Neural-network predictions for possibly hypothetical materials (not simulated directly):

crystal & space group & functional & result \\
\hline
calcium in copper at 500 K & - & ML-DFT-r2SCAN & Gibbs energy of GB segregation -1.39 eV \\
Pd2HgAl & P4/mmm & ML-DFT-r2SCAN & plasma energy 7.21 eV \\